Calculated results with some random noise added

α-Al2O3 (space group R-3c), Cl on O's site next to Si on Al's site
functional: approximate hybrid DFT (HSE06)
pairing energy (positive means attraction) for neutral defects: 2.81 eV

m-HfO2, complex of In replacing Hf and Y replacing Hf (InHf–YHf)
functional: approximate hybrid DFT (HSE06)
pairing energy (positive means attraction) for In(Hf)^-1 + Y(Hf)^-1 ⇌ (In(Hf)–Y(Hf))^-2: 0.02 eV